Os6Cr5V [Immm] | ML-r²SCAN | estimated E_gap: 0.0 eV
ZnSO₄ [Pnma, orthorhombic] | ML-HSE | optical permittivity ε_opt: 2.8